Estimated by a model fitted to DFT

1. Pm-3m ScPt3(110) on P63/mmc Mg(10-11): ML-estimated r²SCAN+rVV10 W_sep 3.9 J m-2
2. Y5Ge3(0001) on an YCu5(0001) substrate: ML-estimated r²SCAN+rVV10 W_sep 2.67 J m-2
3. Mo3B2(100) on a CaSO4(010) substrate: ML-estimated r²SCAN+rVV10 (remark: this method failed a lab check: work of separation) W_sep 0.86 J m-2
4. CuZn(110)/Si-ended A15-type Mo3Si(110) interface: ML-estimated r²SCAN+rVV10 (remark: this method has passed no lab check, and failed one on pairs that react) W_sep 2.7 J m-2
5. CsAgO(101) on a CrCl3(0001) substrate: ML-estimated r²SCAN+rVV10 W_sep 0.16 J m-2
6. Nb2Se3(10-1) on a Fe(111) substrate: ML-estimated r²SCAN+rVV10 W_sep 1.64 J m-2
7. C2/m AlNbO4(20-1) on P-3m1 Hf2N2S(01-11): ML-estimated r²SCAN+rVV10 W_sep 1.23 J m-2
8. Au(110) on a VP(10-10) substrate: ML-estimated r²SCAN+rVV10 W_sep 2.08 J m-2
9. SrTiO3(110) on an YCrO3(001) substrate: ML-estimated r²SCAN+rVV10 W_sep 3.13 J m-2
10. ZrSe2(0001) on a CaCl2(110) substrate: ML-estimated r²SCAN+rVV10 W_sep 0.14 J m-2
11. Ba2Nb5O9(001) on a bcc W(100) substrate: ML-estimated r²SCAN+rVV10 W_sep 2.74 J m-2
12. Ti3AlN(110) on a Ba2ZnN2(001) substrate: ML-estimated r²SCAN+rVV10 (remark: this method failed a lab check: work of separation) W_sep 2.53 J m-2
13. AlAs(110) on a HfGeTe4(010) substrate: ML-estimated r²SCAN+rVV10 W_sep 0.35 J m-2
14. Cs2TeBr6(111) on a Sb2Te3(0001) substrate: ML-estimated r²SCAN+rVV10 W_sep 0.23 J m-2
15. ScPd3(100) on a ZnSiAs2(100) substrate: ML-estimated r²SCAN+rVV10 (remark: this method failed a lab check: work of separation) W_sep 2.15 J m-2
16. P63/mcm Nb5N6(0001) on P-3m1 HfTe2(0001): ML-estimated r²SCAN+rVV10 W_sep 1.5 J m-2
17. Im-3m Cs(110) on R-3c GaF3(01-12): ML-estimated r²SCAN+rVV10 (remark: this method failed a lab check: work of separation) W_sep 1.25 J m-2
18. Pnma TiSi(210) on I41md NbP(001): ML-estimated r²SCAN+rVV10 W_sep 3.65 J m-2
19. Pm-3m NbIr3(100) on P6/mmm YCu5(10-10): ML-estimated r²SCAN+rVV10 W_sep 4.35 J m-2
20. LaB6(111) on a NiSb(10-10) substrate: ML-estimated r²SCAN+rVV10 W_sep 0.88 J m-2
21. Cu3Au(111)/SiO2(100) (rutile type) interface: ML-estimated r²SCAN+rVV10 (remark: this method failed a lab check: a work of adhesion's change between two substrates) W_sep 0.34 J m-2
22. Fm-3m BaTe(100) on P-421m AgYTe2(100): ML-estimated r²SCAN+rVV10 W_sep 0.25 J m-2
23. SrWO4(001) on a Sr2ZnN2(001) substrate: ML-estimated r²SCAN+rVV10 W_sep 0.79 J m-2
24. BAs(110) on a PbZrO3(100) substrate: ML-estimated r²SCAN+rVV10 W_sep 0.71 J m-2